Values estimated by a neural network (not calculations).

[ML-r2SCAN with HSE06 band edges] film of PtSb on InGaAs2(001) (remark: this method failed a lab check): electron barrier = 0.04 eV
[ML-DFT (r2SCAN)] Li2Pt3 (space group P63/mmc): estimated band gap = 0.00 eV
[ML-DFT (r2SCAN)] Cd2ScSbO6 (space group P21/c), neutral O vacancy, O-rich: defect formation energy = 4.07 eV
[ML-DFT (r2SCAN)] Zn3V5 (space group Cmmm): bulk modulus = 123 GPa